Compound & Space group & Method & Result \\
\hline
Pm-3m RbMnF3(100) on F-43m InP(100), fit 2 & - & ML-r2SCAN+rVV10 & interface dipole -0.24 eV \\
FPd2As2 & P4/nmm & ML-r2SCAN & rms Fermi velocity ⟨v_F²⟩^(1/2) 5.59 ×10⁵ m/s \\
NbSbPd4Se7 & I422 & ML-r2SCAN+rVV10 & interband contribution to ε2 at 5 eV 6.32 \\
Mn2SO6 & Pbcm & ML-r2SCAN+U & ΔE to next VB (same spin) 0.007 eV \\